# Output of a DFT surrogate for real and hypothetical materials (not first-principles results)

Crystal, Space group, Functional, ΔHf [eV/atom]
TbCu2Al, "Fm-3m, No. 225", ML-r²SCAN, -0.32
CuGaO, "I4/mmm, No. 139", ML-r²SCAN, -0.91
Mg7MoSn8Sb16, "P-4, No. 81", ML-r2SCAN+rVV10, -0.07
CaSn2S3, Pm, ML-r2SCAN+rVV10, -1.12
HfTaNiIr4Rh, P3m1, ML-r²SCAN, -0.60
La2Co3PtIn2, "P3m1, No. 156", ML-r²SCAN, -0.35
K3SnPo3, "C2/c, No. 15", ML-r2SCAN+rVV10, -0.82
ZrTa2Ir2Sb2, "C2/m, No. 12", ML-r²SCAN, -0.54